Machine-learning estimates, not calculations

{"compound": "β-Si3N4", "system": "migration of the Zn interstitial, charge state 0", "method": "estimated r2SCAN meta-GGA", "migration barrier [eV]": 0.12}
{"compound": "rutile TiO2", "system": "migration of the Au interstitial, charge state +2", "method": "ML-predicted HSE06 hybrid DFT", "migration barrier [eV]": 0.78}